Estimates for ideal, clean interfaces

Pd(111) on top of W5Si3(101) was studied in ML-r2SCAN+rVV10, where its ideal work of separation equals 4.68 J/m2.